crystal	space group	system	theory	remark	trap level Et − Ev (0/-1) [eV]
AuLiGa2S4	I-4	Li on Ga's site	ML-HSE06	further charges may be stable	0.5
Ta4Co5As5	I-4, no. 82	Si-for-As substitution (SiAs)	ML-r²SCAN with HSE06 band edges	further charges may be stable	1.0